ML-r²SCAN+rVV10 predicts that a film of YIr<sub>2</sub>(100) on AlInAs<sub>2</sub>(112) [zincblende (110)] (remark: this method failed a lab check) has a work of separation W<sub>sep</sub> of 2.37 J m⁻².
ML-r2SCAN predicts that the neutral point defect V<sub>S</sub> in alpha-CeS<sub>2</sub> (S-rich) has an E<sub>f</sub> of 1.15 eV.
ML-r²SCAN+rVV10 gives KH<sub>2</sub>SeBr (Pmma) an effective mass of a hole (m*<sub>h</sub>) of 1.43 m_e.
ML-r2SCAN gives ZnNbGaAl (Pmmm) an E<sub>form</sub> of -0.29 eV per atom.